Estimates for ideal, clean interfaces

We ran ML-estimated r2SCAN+rVV10 on Ta(110) on TiSi-ended Ti5Si3(0001) (Mn5Si3 structure) (remark: this method has passed no lab check, and failed one on pairs that react) and found that its interface separation energy is 4.2 J/m².
We ran ML-estimated r2SCAN+rVV10 on Pm-3m TaIr3(100) on Fm-3m Co2FeAl(110) and found that its work of separation per unit area is 5.3 J/m².